Within ML-r2SCAN+rVV10 with HSE06 band edges, the ScF$_3$(100)/BAs(111)B heterojunction is found to have a valence offset (film less substrate) of -6.13 eV.

Within ML-DFT (r2SCAN), Na2Ag2TiTe4 (space group P42/mcm) is found to have an estimated band gap of 1.06 eV.

glassy Ca$_{0.2}$Si$_{0.06}$Sb$_{0.21}$Te$_{0.53}$ was studied in ML-r2SCAN with HSE06's shift (remark: a learned potential made the glass; this method failed a lab check), where its estimated Tauc gap equals 1.25 eV.

Within ML-r2SCAN+rVV10 with HSE06 band edges, a Co$_2$Si(001)/Pr$_2$O$_2$Te(103) stack (remark: this method failed a lab check; 4f levels left out) is found to have an electron barrier of 1.17 eV.

Co$_2$HfSi$_2$W (space group P$\bar{4}$m2) was studied in ML-DFT (r2SCAN), where its bulk modulus equals 216 GPa.

Within ML-r2SCAN+rVV10 with HSE06 band edges, CuZn(110) on YPO4(100) (zircon structure) is found to have an electron barrier of 3.56 eV.

Within ML-r2SCAN+rVV10, AsBi$_2$SbSe$_{10}$Sr$_4$ (space group Cmc2$_1$) is found to have an estimated band gap of 0.85 eV.

Mn$_3$Si$_{10}$TaZr$_{19}$ (space group Pm$\bar{3}$) was studied in ML-DFT (r2SCAN), where its shear modulus equals 72 GPa.

The (010) surface of Pb5Zr3Ti2O15 (space group Cmm2) (from the bulk band edges) was studied in ML-DFT (r2SCAN), where its ionization potential equals 5.57 eV.

Within ML-DFT (r2SCAN), the (112) surface of Ca3MgPd4 (space group P4/mmm) is found to have a work function of 3.08 eV.

The (001) surface plane of Hf$_2$MnNi$_9$ (space group P4/mmm) was studied in ML-BEEF-vdW, on RPBE's structures, where its adsorption energy of CH3 by BEEF-vdW equals 0.45 eV.

Within ML-DFT (r2SCAN), the (10$\bar{1}$1) surface plane of Au$_3$GaZr$_2$ (space group R$\bar{3}$) is found to have a surface energy of 1.44 J/m².

CuZn on 6H-SiC(000-1) was studied in ML-r2SCAN with HSE06 band edges (remark: this method failed a lab check), where its electron barrier equals 2.32 eV.

Ba3SSn2O9 (space group C2/m) was studied in ML-r2SCAN+U, where its mean electron mass equals 0.34 electron masses.

O$_5$Tb$_2$Zr (space group Pnma) was studied in ML-DFT (r2SCAN), where its shear modulus equals 82 GPa.

Within ML-DFT (r2SCAN), CoFeRh$_4$Zn$_2$ (space group Amm2) is found to have a shear modulus of 83 GPa.

Within ML-DFT (r2SCAN), YbIrSb (space group P63/mmc) is found to have an estimated band gap of 0.00 eV.

The (001) surface plane of strontium metavanadate (space group Pnma) was studied in ML-DFT (r2SCAN), where its ionization potential equals 7.11 eV.

Within ML-r2SCAN+U, CoFeO$_5$Sn (space group C2/c) is found to have a mean electron mass of 12.9 electron masses.

Within ML-DFT (r2SCAN), Al with Pd in solid solution (400 K) is found to have a free energy of segregation to grain boundaries of -0.40 eV.

Within ML-r2SCAN+rVV10, C$_{12}$CsK$_3$La$_2$N$_{12}$Re$_2$ (space group P$\bar{1}$) is found to have a shear modulus of 11.0 GPa.

Within ML-r2SCANh, CoCu$_2$GeSe$_4$ (space group P1) is found to have an electronic permittivity of 10.6.

Within ML-DFT (r2SCAN), lanthanum tantalate (space group C2/c) (temp. 300 K) is found to have an isotopically pure lattice thermal conductivity of 3.5 W/(m K).

Within ML-r2SCAN with HSE06 band edges, interstitial Ta in yttrium tantalate (space group P2/c) (remark: further charges may be stable) is found to have a transition level above valence band (+1/0) of 4.40 eV.